Estimates, from a fitted model

Columns: ML-estimated ionisation potential [eV]; ML-estimated bulk modulus [GPa]; ML-estimated electronic dielectric constant
FeAsSe3 is 5.53 30.9 11.1
LiGa0.48In0.52Te2 is 5.90 29.7 6.4
Cs2AgBi0.16Sb0.84Br6 is 6.10 22.8 4.97
RuCl0.02Br2.98 is 6.19 17.0 6.8
Na2ZnSnO4 is 6.10 88 3.15
Na4MgC6S4.8O1.2N6 is 7.23 15.5 2.87